Predictions of a model fitted to DFT for possibly hypothetical materials (not simulated directly):

When the (101) surface of ZnScO2 (space group P-421m) is calculated with ML-r2SCAN, the valence band maximum below the vacuum level is 4.52 eV.